These calculated values have been blurred a little, so none is exact

4H-SiC, O in place of one C atom paired with Ti substituting for Si; approximate HSE06; binding energy of the complex formed via O_C(+1) + Ti_Si(0) → O_C–Ti_Si(+1): 1.66 eV